Surrogate-model predictions

With surrogate HSE06, we obtain for the Re_Al substitutional defect with the N_O substitutional defect as its nearest neighbour in θ-Al2O3 a fixed-charge binding energy for N_O(-1) + Re_Al(-1) → N_O–Re_Al(-2) of -0.46 eV.
With ML-estimated HSE06, we obtain for oxygen at an arsenic site paired with interstitial nickel in zinc-blende AlAs a binding energy (positive if they attract) (between neutral defects) of 0.61 eV.
Calculations on the nearest-neighbour configuration of C on the O sublattice and the Hf_Si substitutional defect in sinoite (Si2N2O) with estimated HSE06 (remark: shallow levels aren't counted) yield a +1/0 level relative to the VBM of 1.42 eV.
With ML-estimated r2SCAN, we obtain for Ar atom at an interstitial site in the 0 charge state in ZnO (wurtzite) an activation energy for migration of 0.8 eV.